Output of a DFT surrogate for real and hypothetical materials (not first-principles results)

[ML-r2SCAN+U] CuSn(BO₃)₂ [P-1] (remark: without LO-TO splitting): highest optical phonon frequency at Γ = 1306 cm-1
[ML-r2SCAN with HSE06 band edges] FeAs₄ [C222₁], Se-for-As substitution (Se_As), growth conditions giving the lowest defect formation energy (remark: further charges may be stable): formation energy with the Fermi level at midgap = 0.61 eV
[ML-r²SCAN] amorphous Si₂₆Ca₉K₂.₆O₆₂.₃ (remark: a learned potential made the glass): static dielectric constant = 6.34
[ML-r²SCAN] Zr on O-terminated diamond(111): interfacial energy σ = -6.70 J/m2